1. Bi1 Ca1 P1 Sc1 Si1 [P4/nmm, tetragonal]: ML-r²SCAN electrical resistivity at 300 K 23.5 uOhm cm
2. tantalum containing dissolved calcium at 600 kelvin: ML-r²SCAN free energy of solute segregation to grain boundaries -1.18 eV
3. Mg1 Ni1 O4 Zr1 [P4₁22, tetragonal], (210) slab, from the bulk band edges: ML-r2SCAN+U valence band maximum below the vacuum level 5.81 eV
4. Au2 F17 K3 Li1 S1 [P2₁, monoclinic]: ML-r²SCAN m_e* 27.3 m_e
5. P2 Rh2 Y1 [Fmmm, orthorhombic], rhodium–yttrium anti-site defect pair, charge: 0: ML-r²SCAN energy cost of swapping two nearby atoms 4.29 eV
6. SnTaO3 [Fd-3m], neutral O vacancy, O-rich: ML-r²SCAN defect formation enthalpy ΔH_f 4.85 eV
7. crystalline AlCo/a-HfSiO₄ interface: ML-r²SCAN (remark: a learned potential made the glass; this method failed a lab check) EWF 4.26 eV
8. In31 N32 Pb1 [Pm3̄m, cubic], neutral Pb-site vacancy, in the lead-rich limit: ML-r²SCAN defect formation enthalpy ΔH_f 1.77 eV
9. SrTiO₃ (100) [Pm3̄m] on a CoPt (101) [P4/mmm] substrate: ML-r2SCAN+rVV10 (remark: this method failed a lab check) work of separation 1.81 J m⁻²
10. Br1 H13 N12 O3 [P2₁, monoclinic]: ML-r2SCAN+rVV10 m_e* 11.8 m_e
11. La2NAs [P42/n]: ML-r2SCAN+rVV10 formation energy per atom -1.58 eV/atom
12. Ge–Te–Se glass (19 at.% Ge, 17 at.% Te and 64 at.% Se): ML-r2SCAN with HSE06's shift (remark: a learned potential made the glass; this method failed a lab check) predicted optical band gap E_g from the Tauc plot 1.34 eV
13. Ag2 Al1 Au4 Sr2 [I4/mmm, tetragonal]: ML-r²SCAN free-carrier plasma frequency 5.60 eV
14. K1 Li2 Nb1 O5 [P1̄, triclinic]: ML-r2SCAN+rVV10 effective mass of holes 7.9 m_e
15. AlWBSiOx glass (Al:W:B:Si = 41:38:13:8): ML-r²SCAN (remark: a learned potential made the glass) low-frequency dielectric constant 6.89
16. Ba1 La2 O4 [I4̄2d, tetragonal]: ML-r²SCAN (remark: without LO-TO splitting) highest phonon wavenumber at q = 0 (without LO–TO splitting) 463 cm⁻¹
17. C₁₈H₂₀Pd₂N₈ [P1̄, triclinic]: ML-r2SCAN+rVV10 effective mass of holes 5.2 m_e
18. Al21 Ge7 Mg7 N36 Tb1 [P2₁/c, monoclinic]: ML-r²SCAN shear modulus G 106 GPa
19. Mg14 Zn1 Zr1 [P3̄m1, trigonal]: ML-r²SCAN electrical resistivity at 300 K 21.5 uOhm cm
20. Al₀.₁₈₇₅Ga₀.₈₁₂₅As₀.₂₅P₀.₇₅–In₀.₅Al₀.₁₂₅Ga₀.₃₇₅As₀.₅P₀.₅ heterointerface on GaAs(001): ML-HSE06+SOC (remark: this method failed a lab check) VBO (Al₀.₁₈₇₅Ga₀.₈₁₂₅As₀.₂₅P₀.₇₅ relative to In₀.₅Al₀.₁₂₅Ga₀.₃₇₅As₀.₅P₀.₅) -0.13 eV
21. SrTaO3 [Pnma]: ML-r²SCAN formation energy per atom -3.10 eV/atom
22. Bi1 K1 Nb1 O6 Rb1 [Pc, monoclinic]: ML-r²SCAN static k value 44.1
23. Mo–Nb–Se glass (31 at.% Mo, 27 at.% Nb and 42 at.% Se): ML-r2SCAN with HSE06's shift (remark: a learned potential made the glass; this method failed a lab check) predicted optical band gap E_g from the Tauc plot 2.23 eV
24. Cu2 Nb2 Se8 V3 [I4̄2d, tetragonal]: ML-HSE predicted energy gap 0.50 eV